monoclinic NiIn4C2 (Pm) by ML-r²SCAN, from the Fermi surface => mean free-carrier plasma frequency ωpl 4.69 eV